A fitted model's guesses for known or invented materials (not first-principles results)

crystal & space group & theory & incompressibility [GPa] \\
\hline
Hf3Ti2Al3 & P63/mcm, no. 193 & ML-r²SCAN & 116 \\
Nb5W4Au & P4/mmm, no. 123 & ML-r²SCAN & 227 \\
Y9Mn20Ni6 & I4/mmm, no. 139 & ML-r²SCAN & 72 \\
Sc4Ni2Pt & R-3m, no. 166 & ML-LDA & 113 \\
In2Co3Ga & P63/mmc & ML-r²SCAN & 113 \\
MgNiFeAlO5 & P422, no. 89 & ML-r2SCAN+U & 197 \\
K3UO2F5 & P-1, no. 2 & ML-r2SCAN+rVV10 & 34 \\
NdGeTaO6 & Pna21, no. 33 & ML-r²SCAN & 193 \\
Cs3Rb5(OH)4F4 & P4 & ML-r2SCAN+rVV10 & 26 \\
BiCuHfS4 & Imma, no. 74 & ML-r2SCAN+rVV10 & 75 \\
Hf2Ag3Pd3 & Pm-3m, no. 221 & ML-r²SCAN & 148 \\
Y3Au4Zn2 & Amm2, no. 38 & ML-r2SCAN+rVV10 & 102 \\
CsAgSn3 & I4mm, no. 107 & ML-r2SCAN+rVV10 & 41 \\
V16Hg7Pb7O48 & C2/c, no. 15 & ML-r²SCAN & 50 \\
BaAg6Sn & R-3m, no. 166 & ML-r²SCAN & 60 \\
Ca2In3Fe2 & C2/m, no. 12 & ML-r²SCAN & 51 \\